Crystal & Symmetry & Case & Method & Remark & Result \\
\hline
two-layer RuOI$_2$ slab & - & - & ML-r²SCAN+rVV10 & this method failed a lab check & interlayer separation energy 0.29 J/m^2 \\
Be(VO)$_2$(NbO$_4$)$_2$ & Fdd2 & Be vacancy (Vac$_\text{Be}$) diffusion, ion charge: 2, path: the easiest & ML-HSE06 on a learned potential's paths & - & diffusion barrier 2.3 eV \\
amorphous P38Se62 & - & - & ML-r²SCAN with HSE06's shift & a learned potential made the glass; this method failed a lab check & predicted Tauc optical gap 1.8 eV \\
Y$_3$Ag$_3$ZrSe$_8$ & R$\bar{3}$m & - & ML-r²SCAN+rVV10 & without LO-TO splitting & highest Γ-point phonon frequency 220 cm⁻¹ \\
β-AlIn0.5Ga0.5O3/β-Al1.25In0.25Ga0.5O3 on β-Al0.75Ga1.25O3(010) & - & - & an ML model of a dielectric-dependent hybrid+SOC & this method failed a lab check & ΔE$_c$ (β-Al$_{1.25}$In$_{0.25}$Ga$_{0.5}$O$_3$ relative to β-AlIn$_{0.5}$Ga$_{0.5}$O$_3$) 0.8 eV \\
amorphous Si$_{0.82}$Sc$_{0.18}$O$_{1.098}$N$_{0.541}$ & - & - & ML-r²SCAN & a learned potential made the glass & energy of formation per atom -2.3 eV per atom \\
KLuS$_2$(0001)/Sr$_3$GeO(110) [Imma] junction & - & - & ML-r²SCAN+rVV10 & this method failed a lab check & work of interfacial separation 0.7 J/m^2 \\
Zr5TaC6 & C2/m & (001) surface & ML-r²SCAN & - & workfunction 3.0 eV \\